Estimated by a model fitted to DFT

cubic ZrRu (111)/orthorhombic NiB (111) stack by ML-predicted r2SCAN+rVV10 → work of separation (WoS) 4.3 J/m²
cubic HgPo (110)/cubic ThN (110) stack by ML-predicted r2SCAN+rVV10 → work of separation (WoS) 2 J/m²
cubic LaSn3 (110)/trigonal SiO2 (10-11) stack by ML-predicted r2SCAN+rVV10 (remark: this method failed a lab check: work of separation) → work of separation (WoS) 2.3 J/m²
hexagonal Pr (0001)/trigonal Sb2Te (0001) stack by ML-predicted r2SCAN+rVV10 → work of separation (WoS) 1.8 J/m²